Machine-learning estimates, not calculations

Cu(111) (Fm-3m)/RuSe2(100) (Pa-3) was studied in ML-estimated r2SCAN+rVV10 (remark: this method failed a lab check: work of separation), where its ideal work of separation (W_sep) equals 1.78 J/m².

Within ML-estimated r2SCAN+rVV10, Imm2 Cu2SnTe3(010) on P42/mnm TaO2(100) is found to have an ideal work of separation (W_sep) of 0.26 J/m².

Pb2ZrTiO6(110) (I4mm) [perovskite (100)]/IrP3(100) (Im-3) was studied in ML-estimated r2SCAN+rVV10, where its ideal work of separation (W_sep) equals 0.94 J/m².

Rb2HgO2(110) (I4/mmm)/Te(10-10) (P3121) was studied in ML-estimated r2SCAN+rVV10, where its ideal work of separation (W_sep) equals 0.28 J/m².

Within ML-estimated r2SCAN+rVV10, PrB6(111) (Pm-3m)/Ti3AlC(111) (Pm-3m) is found to have an ideal work of separation (W_sep) of 3.87 J/m².

Within ML-estimated r2SCAN+rVV10, In(101) (I4/mmm)/Ta2GaC(0001) (P63/mmc) is found to have an ideal work of separation (W_sep) of 3.21 J/m².

Within ML-estimated r2SCAN+rVV10, Ti3B4(001) (Immm)/CaI2(0001) (P-3m1) (remark: this method failed a lab check: work of separation) is found to have an ideal work of separation (W_sep) of 0.3 J/m².

Within ML-estimated r2SCAN+rVV10, Fm-3m Be2C(111) on R-3m B6As(0001) is found to have an ideal work of separation (W_sep) of 1.7 J/m².

Within ML-estimated r2SCAN+rVV10, TmAu(100) (Pm-3m)/Fe3Al2Si4(010) (Cmcm) is found to have an ideal work of separation (W_sep) of 3.32 J/m².

Within ML-estimated r2SCAN+rVV10, TlBr(110) (Pm-3m)/CdTe(110) (F-43m) is found to have an ideal work of separation (W_sep) of 0.27 J/m².

Within ML-estimated r2SCAN+rVV10, Ti2GaC(0001) (P63/mmc)/TiAl3(001) (I4/mmm) is found to have an ideal work of separation (W_sep) of 4.53 J/m².

Within ML-estimated r2SCAN+rVV10, MoO2(001) (P42/mnm)/BAs(100) (F-43m) (remark: this method failed a lab check: work of separation) is found to have an ideal work of separation (W_sep) of 2.95 J/m².

Within ML-estimated r2SCAN+rVV10, Cu6Sn5(001) (C2/c)/LaAlO3(11-20) (R-3c) (remark: this method failed a lab check: work of separation) is found to have an ideal work of separation (W_sep) of 0.99 J/m².

TaRu(101) (P4/mmm)/Co(100) (Fm-3m) was studied in ML-estimated r2SCAN+rVV10, where its ideal work of separation (W_sep) equals 4.99 J/m².

Within ML-estimated r2SCAN+rVV10, HoRh(110) (Pm-3m)/Na(100) (Im-3m) is found to have an ideal work of separation (W_sep) of 0.96 J/m².

CuAu(001) (P4/mmm)/TaON(11-1) (P21/c) was studied in ML-estimated r2SCAN+rVV10 (remark: this method failed a lab check: work of separation), where its ideal work of separation (W_sep) equals 2.01 J/m².